formula, space group, system, method, result
F₄ZnGa₃, "P4/mmm, no. 123", -, ML-r2SCAN, interband contribution to ε2 at 0.75 eV 4.2
KCdMoF6, P-31c, -, ML-r²SCAN+U shifted to the HSE06 gap, Vd 52
La2FeCuGe4, Amm2, -, ML-r2SCAN, bulk modulus (K) 87 GPa
Ba2Cu2MoF12, P-1, "(001) surface, from the bulk band edges", ML-r²SCAN+U, EA 5.6 eV
NbTiIr₆, "P6̄m2, no. 187", -, ML-r2SCAN, light transmittance τv of a 10 nm layer 11 %
Ni4Sn3GePd4, I-4m2, -, ML-r2SCAN, lowest bulk plasmon energy 15 eV
AlOF, "R32, no. 155", -, ML-r2SCAN, frequency of the most intense IR-active phonon 676 cm-1
Ba2SrTi2O7, I4/mmm, -, ML-r2SCAN, mh (∥ ab) 1.9 m_0
Ti₄CN₃, "Pm3̄m, no. 221", -, ML-r2SCAN, density of states at the Fermi energy 0.36 per eV per atom
Ca₃Pd₂Si₄, "C2/m, no. 12", -, ML-r2SCAN, elastic modulus c66 41 GPa
AlZrSe3, R3m, -, ML-r²SCAN+D4, cell volume per atom 25 A^3/atom
stannite Ag₂CdSnS₄, -, -, ML-r2SCAN, electron effective mass along c 0.14 m_0